Surrogate-model predictions

Calculations on Fd-3m ZrMo2(100) on Fm-3m LiBr(100) with estimated r²SCAN+rVV10 (remark: this method failed a lab check: work of separation) yield a work of separation of 0.92 J/m².

With estimated r²SCAN+rVV10, we obtain for P42/mnm chromium dioxide (101) on a P63/mmc tungsten disulfide (0001) substrate (remark: this method failed a lab check: work of separation) a work of separation of 0.47 J/m².

With estimated r²SCAN+rVV10, we obtain for P63/mmc AlTi4N3(0001) on Pnma Ru2Si(001) a work of separation of 5.23 J/m².

Calculations on P4/mbm V3B2(100) on Fd-3m LaRu2(111) with estimated r²SCAN+rVV10 yield a work of separation of 4.22 J/m².

With estimated r²SCAN+rVV10, we obtain for Pnma Ca3AsN(110) on R-3 CrGeTe3(0001) a work of separation of 0.52 J/m².

Calculations on P42/mnm tantalum dioxide (100) on a Pm-3m SrTl(110) substrate with estimated r²SCAN+rVV10 yield a work of separation of 0.94 J/m².

With estimated r²SCAN+rVV10, we obtain for R3m indium monoselenide (0001) on a C2/c zinc metasilicate (100) substrate a work of separation of 0.43 J/m².

With estimated r²SCAN+rVV10, we obtain for Im-3m Li(100) on I4/mcm Ta2Ni(110) a work of separation of 2.46 J/m².

With estimated r²SCAN+rVV10, we obtain for C2/c bismuth vanadate (010) on a Fm-3m barium selenide (100) substrate a work of separation of 0.56 J/m².

With estimated r²SCAN+rVV10, we obtain for Fm-3m platinum(111) on an Im-3m Ir3Ge7(110) substrate a work of separation of 3.48 J/m².

With estimated r²SCAN+rVV10, we obtain for Pm-3m MgAu(110) on P6222 NbSi2(10-10) a work of separation of 2.16 J/m².

Calculations on Fm-3m gold(100) on a Fm-3m dysprosium dihydride (111) substrate with estimated r²SCAN+rVV10 yield a work of separation of 2.42 J/m².

Calculations on Pm-3m YAg(100) on a R-3c gallium oxide (01-12) substrate with estimated r²SCAN+rVV10 (remark: this method failed a lab check: work of separation) yield a work of separation of 3.47 J/m².

With estimated r²SCAN+rVV10, we obtain for P4/nmm lanthanum copper oxysulfide (102) on a F-43m aluminum arsenide (100) substrate a work of separation of 1.31 J/m².

With estimated r²SCAN+rVV10, we obtain for Fm-3m AcH2(111) on P63/mmc V2GaC(0001) a work of separation of 2.28 J/m².

Calculations on P63/mmc lutetium(0001) on a P-3m1 magnesium bromide (0001) substrate with estimated r²SCAN+rVV10 (remark: this method failed a lab check: work of separation) yield a work of separation of 0.38 J/m².

Calculations on the iridium(111)/wurtzite-type gallium nitride (11−20) interface with estimated r²SCAN+rVV10 (remark: this method failed its lab check) yield a work of separation of 2.23 J/m².

With estimated r²SCAN+rVV10, we obtain for I4/mcm pentavanadium trisilicide (110) on a Pm-3m MgAu(110) substrate a work of separation of 2.79 J/m².

With estimated r²SCAN+rVV10, we obtain for Fm-3m lutetium monosulfide (100) on a R-3m cuprous chromite (1-102) substrate (remark: this method failed a lab check: work of separation) a work of separation of 1.41 J/m².

With estimated r²SCAN+rVV10, we obtain for P21/c MoO2(100) on P4/nmm LaCuOSe(100) (remark: this method failed a lab check: work of separation) a work of separation of 1.08 J/m².

With estimated r²SCAN+rVV10, we obtain for Imm2 copper germanium telluride (010) on an I4/m Ti5Te4(100) substrate a work of separation of 0.44 J/m².

Calculations on the calcium(001)/rutile-type magnesium fluoride (101) interface with estimated r²SCAN+rVV10 (remark: this method failed a lab check: a work of adhesion's change between two substrates) yield a work of separation of 0.64 J/m².

Calculations on I4/mmm bismuth oxytelluride (103) on a R-3m thallium bismuth sulfide (10-14) substrate with estimated r²SCAN+rVV10 yield a work of separation of 0.74 J/m².

Calculations on Ibam V6Si5(010) on an I4/mcm pentatungsten trisilicide (100) substrate with estimated r²SCAN+rVV10 yield a work of separation of 3.06 J/m².

Calculations on F-43m GaN(110) on R-3m RbSmSe2(0001) with estimated r²SCAN+rVV10 yield a work of separation of 0.41 J/m².

Calculations on P63/mmc trititanium aluminide (0001) on a P-6m2 tungsten mononitride (10-10) substrate with estimated r²SCAN+rVV10 yield a work of separation of 3.95 J/m².

Calculations on Fm-3m InTe(100) on Pnma BiF3(010) with estimated r²SCAN+rVV10 (remark: this method failed a lab check: work of separation) yield a work of separation of 0.41 J/m².

Calculations on Cmcm Fe3Al2Si4(021) on P63/mmc Ti(10-10) with estimated r²SCAN+rVV10 yield a work of separation of 4.57 J/m².

With estimated r²SCAN+rVV10, we obtain for P-62m calcium monophosphide (10-10) on a Cmce BaSiN2(010) substrate a work of separation of 1.23 J/m².

With estimated r²SCAN+rVV10, we obtain for P63/mmc tungsten diselenide (0001) on a C2/m barium bismuthate (111) substrate a work of separation of 0.32 J/m².

Calculations on Fd-3m PrPt2(110) on a P4/mmm titanium aluminide (001) substrate with estimated r²SCAN+rVV10 yield a work of separation of 4.27 J/m².

With estimated r²SCAN+rVV10, we obtain for I4/mcm V5Si3(100) on I4/mcm Co2B(101) a work of separation of 4.89 J/m².